Surrogate-model predictions for materials that may not exist (not simulated directly):

With ML-r2SCAN+rVV10 with HSE06 band edges, we obtain for TiN(001) on GaPO4(01−12) (berlinite structure) an n-type Schottky barrier of 1.82 eV.

Calculations on the Cr (110)/Sr-terminated SrHfO3 (101) interface with ML-r2SCAN+rVV10 with HSE06 band edges yield an n-type Schottky barrier of 1.87 eV.

With ML-r2SCAN+rVV10 with HSE06 band edges, we obtain for the Re (0001)/KCl (110) interface an n-type Schottky barrier of 2.49 eV.

With ML-r2SCAN+rVV10 with HSE06 band edges, we obtain for the Rh (001)/ZnGa2O4 (001) interface an n-type Schottky barrier of 1.39 eV.

Calculations on the Pt (111)/NaTaO3 (120) interface with ML-r2SCAN+rVV10 with HSE06 band edges yield an n-type Schottky barrier of 1.06 eV.

With ML-r2SCAN+rVV10 with HSE06 band edges, we obtain for the Cu3Au (111)/NaTaO3 (010) interface an n-type Schottky barrier of 0.69 eV.

With ML-r2SCAN+rVV10 with HSE06 band edges, we obtain for CuAu(101) on ZnAl2O4(001) (spinel structure) an n-type Schottky barrier of 2.82 eV.

Calculations on the W (110)/Sn-terminated SrSnO3 (010) interface with ML-r2SCAN+rVV10 with HSE06 band edges yield an n-type Schottky barrier of 0.32 eV.